Rough figures, taken from calculations and perturbed at random.

When the Ba impurity in Mo at T = 650 K is treated with approximate r²SCAN, the free energy of segregation to grain boundaries is about -2.20 eV.
Q: What is the approximate r²SCAN free energy of segregation to grain boundaries for the Tc impurity in Mo at T = 400 K? A: -0.4 eV.
When the Ta impurity in Cu at T = 500 K is treated with approximate r²SCAN, the free energy of segregation to grain boundaries is about -0.7 eV.
With exchange and correlation described by approximate r²SCAN, the free energy of segregation to grain boundaries for Ca in Al at 550 K is -1.21 eV.
The free energy of segregation to grain boundaries for the Zn impurity in Pd at T = 900 K, according to approximate r²SCAN, is -0.1 eV.
As for the Br impurity in W at T = 900 K, the free energy of segregation to grain boundaries with approximate r²SCAN comes out at -1.78 eV.
Property: free energy of segregation to grain boundaries; system: the Mo impurity in Au at T = 900 K; approximate r²SCAN value: -0.2 eV.
Property: free energy of segregation to grain boundaries; system: the Au impurity in Cu at T = 450 K; approximate r²SCAN value: -0.5 eV.
Turning to the Cr impurity in Au at T = 800 K, the approximate r²SCAN free energy of segregation to grain boundaries amounts to -0.17 eV.
We consider B in Ni at 500 K, for which the approximate r²SCAN free energy of segregation to grain boundaries is -1.39 eV.
Here the free energy of segregation to grain boundaries for Pt-doped hcp-Co at 800 K is given by approximate r²SCAN as about -0.04 eV.
Modelling the Al impurity in Ni at T = 650 K with approximate r²SCAN, one finds that the free energy of segregation to grain boundaries is about 0.22 eV.
Method: approximate r²SCAN; property: free energy of segregation to grain boundaries; structure: the Ca impurity in Al at T = 550 K; value: -1.2 eV.
